# Estimates from a network trained on simulations for real and hypothetical materials (not calculations)

ML-r2SCAN predicts that TiAlP in Cmcm has a shear modulus of 83 GPa. ML-r2SCAN predicts that BiCa2O2(PO4) in Pnma has a shear modulus of 35.8 GPa.